Predictions of a model fitted to DFT

crystal; functional; remark; hole barrier from the first layer into the second [eV]
Ba0.5Pb0.5Zr0.5Sn0.5O3/LaGaO3 on KNbO3(001); an ML model of a dielectric-dependent hybrid+SOC; this method failed a lab check; 0.37